Task: estimate the ML-HSE result for Ti on Al's site in AgCuAl2Te4 (I-42m) (remark: further charges may be stable).
Answer: transition level above valence band (+1/0) 0.01 eV

Task: estimate the ML-HSE06+SOC result for the interface of AlAs with Ga₀.₁₈₇₅In₀.₈₁₂₅P on In₀.₂₅Ga₀.₇₅As(001) (remark: this method failed a lab check).
Answer: hole barrier from the first layer into the second -0.06 eV

Q: What does ML-r²SCAN give for Hf₃Mn on top of a-ZrO₂ (remark: a learned potential made the glass)?
A: The unrelaxed work of separation is 4.28 J/m².

Task: estimate the ML-r²SCAN result for the (101̄2) surface plane of trigonal SrMnO₂ (P3₁21, no. 152).
Answer: surface energy 1.03 J/m2

Q: What does ML-HSE give for the point defect Si_Al in tetragonal aluminum nitride (AlN) (P4₂/mnm, no. 136) (remark: further charges may be stable)?
A: The transition level above valence band (0/-1) is 5.19 eV.

Q: What does ML-r²SCAN give for the ScGa₃/GaAs (110) interface?
A: The interface energy is 0.52 J/m².

Task: estimate the ML-r²SCAN result for AlTa3S6 (P63/mcm).
Answer: phonon-limited resistivity at 300 K 63 μΩ cm

Task: estimate the ML-HSE result for Cd3Ga3TaGe2O14 (P321).
Answer: electronic permittivity 3.58

Task: estimate the ML-r²SCAN result for IrMg on top of a-HfO₂ (remark: a learned potential made the glass).
Answer: unrelaxed work of separation 2.73 J/m²

Task: estimate the ML-r²SCANh result for rhombohedral Tl₃FeO₆ (R3̄, no. 148).
Answer: static permittivity 18.8

Q: What does ML-r²SCAN give for tetragonal Y₅MgGa₄ (P4/mmm, no. 123)?
A: The plasma frequency is 2.94 eV.

Task: estimate the ML-HSE result for the (110) surface plane of orthorhombic lutetium nickelate (LuNiO₃) (Cmc2₁, no. 36) (from the bulk band edges).
Answer: ionization energy 5.94 eV

Q: What does ML-r²SCAN+rVV10 with HSE06 band edges give for orthorhombic CoAsS (120) deposited on cubic ZnSe (110)?
A: The valence offset (film less substrate) is 0.17 eV.

Task: estimate the ML-r²SCAN result for the (112) surface plane of tetragonal La₂Pd₄GaSi₃ (P4̄m2, no. 115).
Answer: adsorption energy of S by r2SCAN -2.14 eV

Task: estimate the ML-r²SCAN result for hexagonal K₃Ir₂H₉ (P6₃/mmc, no. 194) (temperature: 300).
Answer: mean lattice thermal conductivity with one isotope of each element at 300 K by the Boltzmann equation in r2SCAN 1.94 W/(m K)

Q: What does ML-r²SCAN+rVV10 give for the neutral point defect V_S in trigonal Tm₄Hf₃Sc₂Ag₆S₁₈ (P3̄1m, no. 162) (S-rich)?
A: The defect formation energy is 3.06 eV.

Q: What does ML-r²SCAN+rVV10 give for hexagonal Cs₂Mo₃O₉(TeO₃) (P6₃, no. 173)?
A: The shear modulus is 24.8 GPa.

Task: estimate the ML-r²SCAN with HSE06's shift result for amorphous Si49Ga33La14B4 oxide (remark: a learned potential made the glass; this method failed a lab check).
Answer: predicted Tauc gap 5.74 eV

Task: estimate the ML-r²SCAN with HSE06 band edges result for N vacancy in Zr2N2Te (P42/nmc) (remark: further charges may be stable).
Answer: transition level above valence band (0/-1) 1.35 eV

Q: What does ML-r²SCAN with HSE06 band edges give for the ScNi₂Ga/BeTe (110) interface (remark: this method failed a lab check)?
A: The electron barrier is 1.44 eV.

Task: estimate the ML-r²SCAN and r²SCAN+rVV10 result for hexagonal bismuthyl chloride (BiOCl) (P6₃mc, no. 186).
Answer: static permittivity 26.7

Q: What does ML-r²SCAN give for Hf10Ag28As14P (P1) (remark: without LO-TO splitting)?
A: The top optical phonon is 253 cm-1.

Task: estimate the ML-r²SCAN result for the neutral point defect V_Ag in orthorhombic AgCdGaTe₃ (C222₁, no. 20) (Ag-rich).
Answer: defect formation energy 0.51 eV

Task: estimate the ML-r²SCAN+rVV10 with HSE06 band edges result for the point defect Ga_Se in monoclinic GaBSe₃ (C2/m, no. 12) (in the growth that favours it most) (remark: further charges may be stable).
Answer: formation energy with Fermi level in mid gap 2.65 eV